Task: estimate the ML-r²SCAN result for EuRh2P2 [I4/mmm].
Answer: ε″ (interband, 0.75 eV) 45.6

Task: estimate the ML-r²SCAN result for Mg3RhSn [Cmcm, no. 63].
Answer: ε″ (interband, 0.75 eV) 35.7

Q: What does ML-r²SCAN give for Hf2Mn7Nb7B29 [P-1, no. 2]?
A: The ε″ (interband, 0.75 eV) is 50.9.

Q: What does ML-r2SCAN+rVV10 give for BaPdSb [Amm2, no. 38]?
A: The ε″ (interband, 0.75 eV) is 9.0.

Task: estimate the ML-r²SCAN result for Ca2Co6SiSn3 [C2].
Answer: ε″ (interband, 0.75 eV) 35.4

Task: estimate the ML-r²SCAN result for Sc2CoGa2Al10 [P4/mmm, no. 123].
Answer: ε″ (interband, 0.75 eV) 43.4

Q: What does ML-r²SCAN give for RhFeZnIn [F-43m, no. 216]?
A: The ε″ (interband, 0.75 eV) is 36.5.

Task: estimate the ML-r²SCAN result for YCu4Sb2 [R-3m, no. 166].
Answer: ε″ (interband, 0.75 eV) 14.2